Learned estimates of DFT results for known or invented materials (not calculations).

We ran ML-r2SCAN meta-GGA on rhombohedral SrCa₂Zn₂Mg₂ [R3̄] and found that its unscreened plasma energy of free electrons is 3.77 eV.

We ran ML-r2SCAN meta-GGA on monoclinic Ca₂NiSn₆ [P2/m] and found that its universal anisotropy index is 0.37.

When a (101)-oriented surface of triclinic K₄In₉S₉ [P1̄] (from the bulk band edges) is calculated with ML-r2SCAN meta-GGA, the electron affinity is 2.98 eV.

When orthorhombic SrScB [Cmce] is calculated with ML-r2SCAN meta-GGA, the lowest plasmon is 10.1 eV.